Estimated by a model fitted to DFT

formula & theory & work of separation per unit area [J/m2] \\
\hline
P63/mmc Zr2InN(10-10) on P63/mmc La(0001) & ML-predicted r²SCAN+rVV10 & 1.76 \\